These calculated values have been blurred a little, so none is exact

One O atom in place of a host C atom directly beside a single Ti atom replacing Si in 4H-SiC was studied in approximate HSE06, where its binding energy (positive if they attract) (between neutral defects) equals 1.42 eV.